Estimated by a model fitted to DFT

Calculations on a defect pair of a missing gallium atom and a missing gallium atom (VGa–VGa) in beta-Ga$_{2}$O$_{3}$ with estimated hybrid DFT (HSE06) (remark: shallow levels aren't counted) yield a (-3/-2) charge transition level below the CBM of 1.7 eV.
Calculations on Cl on C's site next to N on C's site in 4H-SiC in P63mc with ML-predicted hybrid DFT (HSE06) (remark: shallow levels aren't counted) yield a (+1/+2) charge transition level below the CBM of 0.97 eV.
With surrogate hybrid DFT (HSE06), we obtain for a defect pair of antimony substituting for aluminum and tungsten substituting for aluminum (SbAl–WAl) in alpha-Al$_{2}$O$_{3}$ (remark: shallow levels aren't counted) a (-3/-2) charge transition level below the CBM of 0.84 eV.
With ML-predicted hybrid DFT (HSE06), we obtain for a defect pair of a missing nitrogen atom and a fluorine interstitial (V$_{N}$–F$_{i}$) in Ga1 N1 (remark: shallow levels aren't counted) a (0/+2) charge transition level below the CBM of 2.01 eV.